Machine-learning estimates, not calculations

1. monoclinic Ga2O3, nearest-neighbor pair of a Sr atom occupying a Ga site and substitutional P on the O sublattice: ML-HSE06 (remark: shallow levels aren't counted) transition level above valence band (0/-1) 3.13 eV
2. h-BN (P63/mmc), P on N's site next to interstitial Na: ML-HSE06 binding energy (attraction positive) for P_N(0) + Na_i(-1) → P_N–Na_i(-1) 2.51 eV
3. ZnTe, S_Te–V_Te complex, q = +2, zinc-blende: ML-predicted HSE06 activation energy for migration 1.43 eV
4. wurtzite ZnO, P_Zn-Na_i complex: ML-estimated HSE06 pair binding energy for a Fermi level at the valence band's top -1.29 eV
5. germanium, nearest-neighbor pair of interstitial potassium and bismuth on the germanium site: ML-HSE06 (remark: shallow levels aren't counted) +2/0 charge-state transition energy above the VBM 0.62 eV
6. monoclinic HfO2, complex of an extra, interstitial Li atom and an extra, interstitial N atom: surrogate HSE06 defect-pair binding energy for Li_i(+1) + N_i(-3) → Li_i–N_i(-2) 1.29 eV
7. wurtzite GaN, Se replacing a N atom paired with a Ga atom at an interstitial site: estimated HSE06 pair binding energy (Se_N(+1) + Ga_i(+3) → Se_N–Ga_i(+4)) -1.31 eV
8. α-quartz SiO2, 1NN complex of one Cu atom in an interstitial position with an extra F atom between lattice sites: estimated HSE06 binding energy (positive if they attract) (Cu_i(-1) + F_i(-1) → Cu_i–F_i(-2)) -0.33 eV